Learned estimates of DFT results for known or invented materials (not first-principles results):

Ca4Co2Rh in I-42d; ML-r²SCAN; optical dielectric constant (real part, 633 nm): -1
SrLa₂ZnN in P4/mmm, No. 123; ML-r2SCAN+rVV10; optical dielectric constant (real part, 633 nm): 0
Ca₂CuZn₇ in P4̄m2, No. 115; ML-r²SCAN; optical dielectric constant (real part, 633 nm): -19
Nb₃Ni₂Te₆AuSe₃ in Cm, No. 8; ML-r2SCAN+rVV10; optical dielectric constant (real part, 633 nm): 9
Sr₂CuSi₄OsPd₂ in I4̄m2, No. 119; ML-r²SCAN; optical dielectric constant (real part, 633 nm): -5
Hf₂Cu₃Au in P3₁21, No. 152; ML-r²SCAN; optical dielectric constant (real part, 633 nm): 3
Sr₂NiIr₃ in P6̄m2, No. 187; ML-r²SCAN; optical dielectric constant (real part, 633 nm): -1
Mg₂Pt₂Zn₃ in C2/m, No. 12; ML-r²SCAN; optical dielectric constant (real part, 633 nm): -12
TaVGaC in P3̄m1, No. 164; ML-r²SCAN; optical dielectric constant (real part, 633 nm): 7
LuZrSb in I4/mmm; ML-r²SCAN; optical dielectric constant (real part, 633 nm): 2
CaMg₂ScNi₂Sn₂Rh₂ in P6̄m2, No. 187; ML-r²SCAN; optical dielectric constant (real part, 633 nm): -2
Ga8Sb7N in F-43m; ML-r²SCAN; optical dielectric constant (real part, 633 nm): 13